{"compound": "P63/mmc Mg(0001) on P-3m1 BaMg2As2(10-11), fit 2", "method": "ML-r2SCAN+rVV10 with HSE06 band edges", "remark": "this method failed a lab check", "electron barrier [eV]": 0.51}
{"compound": "Fd-3m ZrMo2(110) contact on P63mc ZnO(10-10)", "method": "ML-r2SCAN+rVV10 with HSE06 band edges", "remark": "this method failed a lab check", "electron barrier [eV]": -0.10}
{"compound": "P63/mmc Ru(10-10) contact on I4/mmm Ba3In2O6(001)", "method": "ML-r2SCAN+rVV10 with HSE06 band edges", "remark": "this method failed a lab check", "electron barrier [eV]": -0.29}
{"compound": "Fm-3m Cu(100) contact on Fm-3m HgF2(100)", "method": "ML-r2SCAN+rVV10 with HSE06 band edges", "remark": "this method failed a lab check", "electron barrier [eV]": 0.15}